formula & space group & theory & result \\
\hline
CaMnNi$_3$Au & P$\bar{6}$m2, No. 187 & ML-r2SCAN & LSPR quality factor −ε′/ε″ (λ = 633 nm) 0.25 \\
Ce$_2$Zr$_2$N$_2$O$_5$ & P3$_1$, No. 144 & ML-HSE06 & predicted band gap including spin-orbit coupling 2.66 eV \\
LaFeNi3Au & P-6m2 & ML-r2SCAN & optical absorption per unit volume of a small spherical particle in water between 400 and 700 nm 15.7 μm²/μm³ \\
ordered Hf$_{0.5}$Zr$_{1.5}$Ga & P4mm, No. 99 & ML-r2SCAN & optical absorption per unit volume of a small spherical particle in water between 700 and 1350 nm 5.35 μm²/μm³ \\
ScPdPtNb & Cmme & ML-r2SCAN & SOC-corrected cohesive energy 5.71 eV atom⁻¹ \\
CaThO3 & Pm-3m & ML-r2SCAN & mean atomic volume 15.8 Å³ per atom \\
Hf$_4$InAs$_3$ & P$\bar{3}$m1, No. 164 & ML-r2SCAN & bare Drude plasma energy 2.72 eV \\
Mg2TiIrO6 & C2/m & ML-r2SCAN & E$_{ZPE}$ 71.4 meV per atom \\